ML-r²SCAN gives Ni5SV (#123) an elastic stiffness C13 of 156 GPa. ML-r²SCAN+rVV10 predicts that Mg3SSe2 (#156) has a cohesive energy (E_coh) of 3.85 eV per atom. ML-r²SCAN+U predicts that F6FrZn2 (#162) has an energy of formation including the spin-orbit interaction of -2.46 eV per atom. ML-r²SCAN predicts that Al2Ga5Pd (#55) has a volume-normalized absorption cross section of a small nanosphere in water (400–700 nm) of 5.42 μm²/μm³.